# Neural-network predictions for materials that may not exist (not calculations)

According to ML-DFT (r2SCAN), amorphous Ge67Ta28Ba5 oxide (remark: a learned potential made the glass) has a static relative permittivity of 9.5.
According to ML-DFT (r2SCAN), non-crystalline Si25.5Al15O31.5N28 (remark: a learned potential made the glass) has a static relative permittivity of 7.6.